Predictions of a model fitted to DFT for materials that may not exist (not first-principles results):

ML-r2SCAN gives PrRhIr2 (space group Pm) a cohesive energy with spin-orbit coupling of 6.03 eV/atom.
ML-r2SCAN gives CrPt5Sb (space group P4/mmm) a cohesive energy with spin-orbit coupling of 4.83 eV/atom.
ML-r2SCAN predicts that Sr2Rh4CuSn3 (space group P-4m2) has a cohesive energy with spin-orbit coupling of 4.33 eV/atom.
ML-r2SCAN predicts that C12H6O4S4 (space group P21/c) has a cohesive energy with spin-orbit coupling of 5.08 eV/atom.
ML-r2SCAN predicts that SrBeS2 (space group P-4m2) has a cohesive energy with spin-orbit coupling of 4.56 eV/atom.
ML-r2SCAN gives La14GaGe (space group P4/mmm) a cohesive energy with spin-orbit coupling of 3.95 eV/atom.
ML-r2SCAN predicts that Nb6O (space group C2/m) has a cohesive energy with spin-orbit coupling of 6.52 eV/atom.
ML-r2SCAN+rVV10 gives Gd6Bi3AsSe2 (space group C2/m) a cohesive energy with spin-orbit coupling of 4.82 eV/atom.